| Crystal | Functional | Remark | Ideal work of separation [J/m2] |
|---|---|---|---|
| I4_1/amd WB(001)/I4/mmm K2HgO2(001) | ML-r2SCAN+rVV10 | this method failed a lab check | 0.40 |